SrTa2Cd14Te7O41 (Cc) by ML-r2SCAN (remark: without LO-TO splitting) -> top zone-centre optical mode 794 cm^-1
intermetallic Y2RhMg3 (R-3m) by ML-r2SCAN -> predicted E_gap 0.00 eV
single-layer zirconium disulfide/niobium carbide (100) by ML-r2SCAN+rVV10 with HSE06 band edges (remark: this method failed a lab check) -> Schottky barrier to the conduction band 0.31 eV
CsTaF6 (Pa-3) by ML-r2SCAN -> bulk modulus B 14.7 GPa
LuTa7O19 (lutetium tantalum oxide) (P-6c2) by ML-HSE06 -> optical dielectric constant 4.65
Mg6WN8Se (Pm), (110) surface plane, from the bulk band edges by ML-HSE06 -> ionization potential (IP) 5.52 eV
Ba2MnP2 (barium manganese phosphide) (Cmc21) by ML-r2SCAN and PBEsol+U -> optical dielectric constant 9.4
ScAl3 on ZnO(000-1) by ML-r2SCAN with HSE06 band edges (remark: this method failed a lab check) -> Schottky barrier to the conduction band -0.13 eV
Ca2NbN3 (calcium niobium nitride) (C2/m) by ML-HSE06 -> predicted E_gap 1.55 eV
SrBi2O6 (strontium bismuth oxide) (P-31m), Bi-site Sn by ML-HSE06 (remark: further charges may be stable) -> (0/-) charge transition level above the VBM 1.20 eV
chromium(110) bonded to calcite-structured magnesium carbonate (10−14) by ML-r2SCAN+rVV10 with HSE06 band edges -> Schottky barrier to the conduction band 2.33 eV
FrK2TlCl6 (francium potassium thallium chloride) (R3) by ML-r2SCAN+rVV10 -> E_f -1.77 eV per atom